Estimates, from a fitted model

Among its properties, CsYF₄ has an ML-estimated thermal conductivity of 2.0 W m⁻¹ K⁻¹.